Estimates for ideal, clean interfaces

According to estimated r²SCAN+rVV10, trigonal PtSe2 (0001) on top of trigonal CaZn2As2 (10-11) (remark: this method failed a lab check: work of separation) has an interfacial work of separation of 0.44 J/m^2.

According to estimated r²SCAN+rVV10, Fm-3m RbCl(100) on I41/a BaWO4(001) has an interfacial work of separation of 0.33 J/m^2.

At the estimated r²SCAN+rVV10 level, hexagonal C (0001) on top of orthorhombic YGe3 (010) shows an interfacial work of separation of 0.99 J/m^2.

At the estimated r²SCAN+rVV10 level, Cu3Au-type PaIr3 (111) on top of rhombohedral NaNO3 (0001) (remark: this method failed a lab check: work of separation) shows an interfacial work of separation of 1.67 J/m^2.